Properties predicted by machine learning for materials that may not exist (not simulated directly).

When LiTlCd2Se4 (space group I-42m) is calculated with ML-r2SCAN+rVV10, the electron effective mass is 0.14 m_e.

When Sc3AlSe6 (space group Cmc2_1) is calculated with ML-r2SCAN+rVV10, the electron effective mass is 1.1 m_e.

We ran ML-r2SCAN+U on CaFeSnCl6 (space group P1) and found that its electron effective mass is 13 m_e.

We ran ML-r2SCAN on Zn2ThSiN4 (space group I-4) and found that its electron effective mass is 0.6 m_e.

We ran ML-r2SCAN+rVV10 on NpI2Cl (space group I-42d) and found that its electron effective mass is 15 m_e.

When Cs4RbKSb2 (space group P-6m2) is calculated with ML-r2SCAN+rVV10, the electron effective mass is 0.20 m_e.

When SiBr3 (space group C2/m) is calculated with ML-r2SCAN+rVV10, the electron effective mass is 0.9 m_e.

When Al4CrMoO12 (space group P4mm) is calculated with ML-r2SCAN, the electron effective mass is 3 m_e.

When SrCdP4O12 (space group P321) is calculated with ML-r2SCAN, the electron effective mass is 0.6 m_e.

We ran ML-r2SCAN on alpha-PbO2-type magnesium difluoride and found that its electron effective mass is 0.5 m_e.

We ran ML-r2SCAN on Bi2TiO5 (space group P1) and found that its electron effective mass is 0.9 m_e.

We ran ML-r2SCAN+rVV10 on Ge10H8Cl2O3 (space group Cc) and found that its electron effective mass is 1.5 m_e.

When AuAsSe4 (space group P-1) is calculated with ML-r2SCAN+rVV10, the electron effective mass is 0.8 m_e.

When CdHAsO3 (space group R-3) is calculated with ML-r2SCAN, the electron effective mass is 0.9 m_e.

When Rb4NbBi3Se12 (space group Cmmm) is calculated with ML-r2SCAN+rVV10, the electron effective mass is 0.6 m_e.

When CdAl2SiAs4 (space group I-42m) is calculated with ML-r2SCAN+rVV10, the electron effective mass is 0.3 m_e.

We ran ML-r2SCAN on Fr4Ca3H10 (space group I4/mmm) and found that its electron effective mass is 0.6 m_e.

When digallium trisulfide (space group P6_1) is calculated with ML-r2SCAN, the electron effective mass is 0.3 m_e.

When CsTbCdTe3 (space group Cm) is calculated with ML-r2SCAN+rVV10, the electron effective mass is 0.6 m_e.

When Ca2PaN3 (space group C2/m) is calculated with ML-r2SCAN, the electron effective mass is 0.8 m_e.

When C13H14N2O3 (space group P2_1) is calculated with ML-r2SCAN, the electron effective mass is 8 m_e.

When Ba3In2(PO4)4 (space group P2_1/c) is calculated with ML-r2SCAN, the electron effective mass is 0.5 m_e.

When Ca2ScAl3Ge2O12 (space group P-1) is calculated with ML-r2SCAN, the electron effective mass is 0.5 m_e.

We ran ML-r2SCAN on Ba3BPb2BrO9 (space group C2/c) and found that its electron effective mass is 0.5 m_e.

When SrCa7Mn6Fe2O23 (space group P2_12_12) is calculated with ML-r2SCAN+U, the electron effective mass is 0.7 m_e.

When ZnFe3CoF14 (space group P2) is calculated with ML-r2SCAN+U, the electron effective mass is 29 m_e.

When Mg2Cr3O8 (space group P6_3mc) is calculated with ML-r2SCAN+U, the electron effective mass is 5 m_e.

We ran ML-r2SCAN on Ag3B7O13Cl (space group Fmmm) and found that its electron effective mass is 7 m_e.

When Ca2ReTcTe2O12 (space group P3_221) is calculated with ML-r2SCAN+U, the electron effective mass is 8 m_e.

When BeB2S4 (space group Pc) is calculated with ML-r2SCAN+rVV10, the electron effective mass is 0.5 m_e.

We ran ML-r2SCAN on Ba2Mn2SeS3 (space group R3m) and found that its electron effective mass is 1.1 m_e.

When Pr3WO6Cl3 (space group P6_3/m) is calculated with ML-r2SCAN, the electron effective mass is 4 m_e.